Approximate values from a learned model (not calculations):

At the ML-r²SCAN+rVV10 with HSE06 band edges level, Tl(0001) on a LaScO$_{3}$(001) (orthorhombic perovskite type) substrate shows a Schottky barrier to the conduction band of 2.41 eV.
According to ML-r²SCAN, a (11$\bar{2}$2)-oriented surface of Ta$_{2}$GaLi$_{6}$ [No. 191] has a WF of 3.24 eV.
At the ML-r²SCAN level, GaIn(BO3)2 [P2/c] shows a G of 93 GPa.
According to ML-r²SCAN, GaHf$_{4}$Sb$_{8}$ [No. 166] has a G of 31.0 GPa.
At the ML-r²SCAN level, Sr$_{8}$Pr$_{2}$In$_{2}$Rh$_{5}$ [No. 75] shows a K$_{0}$ of 34.8 GPa.
At the ML-r²SCAN+rVV10 level, Ti(0001) on an Al-terminated V$_{2}$AlC(0001) (211 MAX type) substrate (remark: this method failed a lab check) shows a work of separation of 4.05 J/m2.
According to ML-r²SCAN, the (113) surface of Nb2Pt9Al [P4/mmm] has a γ$_{surf}$ of 1.75 J/m2.
According to ML-HSE, Al$_{4}$Ga$_{8}$Sn$_{3}$S$_{9}$ [No. 2] has an estimated band gap E$_{g}$ of 0.85 eV.
At the ML-r²SCAN level, a (20$\bar{1}$)-oriented surface of Cu$_{3}$SiO$_{3}$ [No. 4] shows a WF of 5.29 eV.
At the ML-r²SCAN level, HfBi$_{4}$ [No. 124] shows a G of 13.7 GPa.
At the ML-r²SCAN level, Ta$_{2}$NbC$_{2}$ [No. 166] shows an estimated band gap E$_{g}$ of 0.00 eV.
According to ML-HSE06 with spin–orbit coupling, the In$_{0.25}$Al$_{0.375}$Ga$_{0.375}$As/InPSb (Sb fraction 0.375) heterojunction, (001) orientation, at the in-plane lattice constant of InP$_{0.8125}$Sb$_{0.1875}$ (remark: this method failed a lab check) has a barrier height for holes going from In$_{0.25}$Al$_{0.375}$Ga$_{0.375}$As to InP$_{0.625}$Sb$_{0.375}$ of -0.29 eV.
According to ML-HSE, a Fe$_{Cu}$ center in AgCuAl$_{2}$Te$_{4}$ [No. 82] (remark: further charges may be stable) has a (1+/0) CTL above the VBM of 0.98 eV.
According to ML-r²SCAN+rVV10, K2Th2S5 [Cmce] has a K$_{0}$ of 55 GPa.
At the ML-r²SCAN level, the crystalline HfC/a-SiO$_{2}$ interface (remark: a learned potential made the glass; this method failed a lab check) shows an effective metal work function of 4.30 eV.
According to ML-r²SCAN, 29.8In$_{2}$O$_{3}$·38.7SnO$_{2}$·19.4Al$_{2}$O$_{3}$·12.1Ga$_{2}$O$_{3}$ glass (remark: a learned potential made the glass) has a zero-frequency dielectric constant of 13.4.
At the ML-r²SCAN level, Ba$_{6}$Tb$_{2}$Y$_{3}$In$_{5}$Au$_{2}$ [No. 12] (remark: 4f levels left out) shows an estimated band gap E$_{g}$ of 0.00 eV.
At the ML model of a learned potential level, 81.7TeO$_{2}$·18.3La$_{2}$O$_{3}$ glass shows a ρ$_{mass}$ of 5.03 g cm⁻³.
At the ML-PBEsol with spin–orbit coupling level, Sc$_{2}$Nb$_{6}$Fe$_{4}$C$_{9}$ [No. 10] shows an electron-phonon resistivity at 300 K of 81 μΩ cm.
At the ML-HSE level, Al5O12 [Pbcn] shows an estimated band gap E$_{g}$ of 3.41 eV.
At the ML-PBEsol+U level, Tm$_{2}$Hf$_{2}$W$_{3}$O$_{13}$ [No. 88] shows a total (electronic + ionic) dielectric constant of 28.3.
According to ML-HSE, ZnH10C8S2N4O6 [P-1] has an estimated band gap E$_{g}$ of 3.98 eV.
According to ML-r²SCAN, a (20$\bar{2}$1)-oriented surface of Ti$_{2}$Pa$_{3}$Mg [No. 164] has a WF of 3.48 eV.
According to ML-r²SCAN, Ti3TaAl2N2 [P3m1] has an estimated band gap E$_{g}$ of 0.00 eV.